Estimates only: a machine-learned model predicted what each named method would give, and no value below is a calculation or measurement. Some random noise has been added.

For Si (Fd-3m) with the Mn_i defect sitting right next to a single Zn interstitial, estimated HSE06 gives the pair binding energy (energy of the isolated neutral defects minus that of the neutral pair) as about 1.3 eV.
Within the estimated HSE06 approximation, the interstitial binding energy (relative to the existing neutral cluster and a distant neutral interstitial, positive if bound) for the F interstitial bound to the dopant-decorated vacancy Al2V in Ge takes the value about 3.5 eV.
In the estimated HSE06 description of the defect in germanium made by adding the Co interstitial to a vacancy decorated with three As on adjacent substitutional sites, the incremental binding energy (separate cluster and interstitial minus the combined complex, all neutral) is 3.0 eV.
The estimated HSE06 value of the neutral binding energy (referenced to the two isolated neutral defects, positive if pairing is favoured) for a defect pair in Si with interstitial Cu next to vanadium occupying one Si site is 1.02 eV.
Entry for a complex of an extra Cr atom between lattice sites and one Mo atom in an interstitial position at nearest-neighbour separation in Si: estimated HSE06 association energy (energy released on pairing, with all species neutral) = 1.21 eV.
As for a monovacancy with four Be substituted in its first shell in Ge with the vanadium interstitial attached (remark: all defects neutral), the interstitial-to-cluster binding energy with estimated HSE06 comes out at 2.4 eV.
Result for a single La atom replacing Ge next to substitutional Sr in Ge (Fd-3m) (remark: all defects neutral), estimated HSE06 level, pair binding energy: about 2.00 eV.
In the estimated HSE06 description of the Sn_Ge substitutional defect and interstitial Ag side by side in Ge (remark: all defects neutral), the pairwise binding energy is 0.2 eV.
Our estimated HSE06 estimate of the stepwise interstitial binding energy for a single Pt interstitial held at a monovacancy with one Be substituted in its first shell in silicon (remark: all defects neutral) is 4.7 eV.
This section concerns the complex formed when an extra Zn atom between lattice sites joins the vacancy-dopant cluster PV in germanium, whose interstitial binding energy (relative to the existing neutral cluster and a distant neutral interstitial, positive if bound) in estimated HSE06 is about 4.3 eV.
Estimated HSE06 pairwise binding energy for the nearest-neighbour configuration of Nb on the Si sublattice and one F atom in an interstitial position in SiGe, ordered as zinc blende (the real alloy is random) (remark: all defects neutral): about 1.86 eV.
In this work, the sequential binding energy (energy with which the preformed neutral cluster holds one further neutral interstitial) for a dopant-vacancy complex of composition Se3V in Si (Fd-3m) with a single Mo interstitial attached at the estimated HSE06 level is 1.82 eV.
For silicon containing interstitial Ti and Ca at a site normally held by Si as nearest neighbours, the binding energy (separated minus paired, all defects neutral) expected from estimated HSE06 is about 2.22 eV.
Within estimated HSE06, the binding energy (energy released when two neutral defects form a neutral pair) for the H-on-Ge substitution as a nearest neighbour of a single Li interstitial in Ge comes to 1.3 eV.
